At the ML-RPBE level, the (0001) facet of B4Ir4Pd8Pt7 (R-3m) shows an adsorption energy of CO calculated with the RPBE functional of -1.41 eV.